Estimates, from a fitted model

# ML-estimated thermal conductivity [W/m·K]; ML-estimated bulk modulus K [GPa]; ML-estimated enthalpy of formation [eV/atom]; ML-estimated temperature of fusion [kelvin]
GaZnNa2F7: 2.4 59 -2.90 1000
BeSiSb2: 38 66 -0.01 1200
Tl3Te3As: 0.37 18 -0.22 570
Ba0.4Sr0.6Mg2Sb2: 3.3 37 -0.85 1500
Ni2Ge: 22 180 -0.31 1300
RbCaCl3: 1.6 24 -2.62 1000
LiY0.2Lu0.8F4 [I41/a]: 4.0 90 -4.03 1100
PdCsErO3: 2.2 77 -2.27 1700
AgNa2P: 1.5 32 -0.38 920
ScYbSr2O6: 3.3 130 -3.40 2200
BaTeO2: 2.3 54 -2.09 1400
Ga3Sr5F19 [I4/m]: 2.2 61 -3.68 1200
SmNaTe2: 1.6 30 -1.51 1500
Cd2Ge: 12 59 0.01 710
Mg0.8Co0.2FeBO4: 6.5 170 -2.37 1500
KLaTi2Se3O12: 1.3 52 -2.21 1200
Ti2Ge5Pt: 6.1 130 -0.51 1300
H13N3F4: 3.1 12 -0.96 330
BiP: 7.7 44 -0.02 770
AlGeSe3: 2.1 41 -0.69 1000
As4Cd3SiSr: 1.1 53 -0.45 1300
CoK3C2ClO6: 1.6 39 -1.84 1000
BaNaN [P42/mmc]: 1.9 41 -0.38 1000
MgInAgSe3: 0.8 47 -0.79 1200
Al0.5In0.5Sb: 7.0 52 -0.21 950
AgSnIrSe4: 1.1 68 -0.40 1100
Ce2PrGaO7: 3.6 160 -3.38 2100
KFeMo2O8 [P321]: 2.6 30 -1.98 1200
BiBaCs: 0.63 17 -0.86 1100
Tl2AlCl5: 0.40 13 -1.50 550
Ti2NdKO6 [Pm-3m]: 3.4 170 -3.34 2000
Al1.96Cr0.04BeO4 [Pnma]: 25 240 -3.40 2200